Machine-learning estimates, not calculations

Cu₃Sn (001) (Pmmn) deposited on LaPt₂ (100) (Fd3̄m)
functional: estimated r²SCAN+rVV10
work of separation W_sep: 2.45 J m⁻²

SrNbO₃ (101) (Pnma) deposited on gallium arsenide (100) (F4̄3m)
functional: estimated r²SCAN+rVV10
remark: this method failed a lab check: work of separation
work of separation W_sep: 1.6 J m⁻²